README: all listed values are machine-learned estimates of what the stated method would give and should not be cited as calculations or measurements. Some random noise has been added.

Within the ML-HSE06 approximation, the binding energy (positive if they attract) (between neutral defects) for the Zr_B–P_N pair in hexagonal boron nitride takes the value 1.46 eV.
Applied to the As<sub>N</sub>-Sb<sub>N</sub> complex in 2H-AlN, ML-HSE06 gives the pair binding energy for neutral pair from neutral constituents (energy released on pairing) as about 1.4 eV.
Entry for an Ag–Mo defect pair (Ag_{Zr}–Mo_{Zr}) in monoclinic zirconium dioxide: ML-HSE06 Eb (positive if bound) for neutral pair from neutral constituents = 2.10 eV.
The binding energy (positive if they attract) (between neutral defects) for a pair made of Ca at a substitutional site and W at a substitutional site in cubic diamond (C), according to ML-HSE06, is 1.9 eV.
For the Eb for neutral defects (> 0 is attractive) of Cl on S's site next to Si on Zn's site in zinc-blende ZnS (F-43m), ML-HSE06 yields 1.2 eV.
The binding energy (positive if they attract) (between neutral defects) obtained with ML-HSE06 for the N_O-Re_Hf complex in hafnium oxide (Pca21, No. 29) is 2.54 eV.
For C on O's site next to Mg on Al's site in theta-Al2O3 (C2/m), we find the ML-HSE06 association energy (neutral pair from neutral constituents, positive means attraction) to be 0.4 eV.
The ML-HSE06 prediction for the E_b for neutral defects (positive = bound) of Hf(i)-V(Se) in 2H-tungsten diselenide is about 2.9 eV.
Our ML-HSE06 estimate of the complex binding energy for neutral pair from neutral constituents (isolated defects minus complex) for the (Sb_Al + Be_Al) complex in aluminum nitride is 5.2 eV.
The entry for the Te-Ru pair (Te(O)–Ru(i)) in ceria (CeO2) records the ML-HSE06 binding energy (positive if they attract) (between neutral defects) as 0.0 eV.
In this work, the binding energy (positive if they attract) (between neutral defects) for a defect pair of In at the Al position and As at the N position in AlN at the ML-HSE06 level is 0.26 eV.
Turning to the Li interstitial neighboring F on the O site in wurtzite OZn (P6<sub>3</sub>mc, #186), the ML-HSE06 binding energy of the complex (positive means attraction) for neutral pair from neutral constituents amounts to about 0.34 eV.
